Estimated by a model fitted to DFT

At the ML-r²SCAN+rVV10 level, Pt3Sn(111) deposited on SnO2(110) (remark: this method failed a lab check: a work of adhesion's change between two substrates) shows a reversible work per unit area to separate the interface into two free surfaces of 1.4 J m⁻².

At the ML-r²SCAN+rVV10 level, Ta(110) (Im-3m) grown on CdBr2(0001) (P63mc) [4H polytype] (remark: this method failed a lab check: work of separation) shows a work per unit area to separate the interface into two free surfaces of 0.7 J m⁻².

At the ML-r²SCAN+rVV10 level, HgCdO2(100) (C2/m) grown on KCuO2(110) (Cmcm) shows a work per unit area to separate the interface into two free surfaces of 0.5 J m⁻².

At the ML-r²SCAN+rVV10 level, Sr(001) on MoN(10−10) (δ-MoN structure) (remark: this method has passed no lab check, and failed one on pairs that react) shows a reversible work per unit area to separate the interface into two free surfaces of 1.9 J m⁻².

At the ML-r²SCAN+rVV10 level, Cu(001) deposited on N-terminated Ta2N(0001) (remark: this method has passed no lab check, and failed one on pairs that react) shows a reversible work per unit area to separate the interface into two free surfaces of 2.1 J m⁻².

According to ML-r²SCAN+rVV10, P4/mmm TiAl(101) on I4/mmm Gd2BiO2(101) has a work per unit area to separate the interface into two free surfaces of 1.8 J m⁻².

At the ML-r²SCAN+rVV10 level, Cu(111) deposited on Al-terminated V2AlC(0001) (remark: this method has passed no lab check, and failed one on pairs that react) shows a reversible work per unit area to separate the interface into two free surfaces of 3.5 J m⁻².

According to ML-r²SCAN+rVV10, NbRu(101) (P4/mmm) grown on NdAlO3(10-14) (R-3c) (remark: this method failed a lab check: work of separation) has a work per unit area to separate the interface into two free surfaces of 2.5 J m⁻².